# Properties predicted by machine learning for materials that may not exist (not first-principles results)

Pd2GaAl4 (R-3m)
functional: ML-DFT-r2SCAN
remark: probably metallic, and in good metals electrons carry most of the heat
minimum phonon thermal conductivity: 0.89 W m-1 K-1